Estimates for ideal, clean interfaces

- Sr<sub>2</sub>SnS<sub>4</sub>(100) [Ama2]/CsAuCl<sub>3</sub>(112) [I4/mmm]: estimated r²SCAN+rVV10 work of separation per unit area 0.48 J m-2
- Ta<sub>3</sub>Al<sub>2</sub>C(110) [P4<sub>1</sub>32]/InP(110) [F-43m]: estimated r²SCAN+rVV10 (remark: this method failed a lab check: work of separation) work of separation per unit area 2.33 J m-2
- I4/m Nb5Se4(110) on F-43m BN(110): estimated r²SCAN+rVV10 (remark: this method failed a lab check: work of separation) work of separation per unit area 0.85 J m-2
- Cr(111) [Im-3m]/MgO(100) [Fm-3m]: estimated r²SCAN+rVV10 (remark: this method failed a lab check: work of separation) work of separation per unit area 1.36 J m-2
- HgIn(10-14) [R-3m]/Bi<sub>2</sub>Ru<sub>2</sub>O<sub>7</sub>(111) [Fd-3m]: estimated r²SCAN+rVV10 work of separation per unit area 1.47 J m-2
- Cu(100) [Fm-3m]/Mo(100) [Im-3m]: estimated r²SCAN+rVV10 work of separation per unit area 3.75 J m-2
- Na(110) bonded to Si-terminated V<sub>3</sub>Si(111): estimated r²SCAN+rVV10 (remark: this method has passed no lab check, and failed one on pairs that react) interface separation energy 1.27 J m-2
- Ti<sub>5</sub>Se<sub>4</sub>(100) [I4/m]/GaAs(110) [F-43m]: estimated r²SCAN+rVV10 (remark: this method failed a lab check: work of separation) work of separation per unit area 0.42 J m-2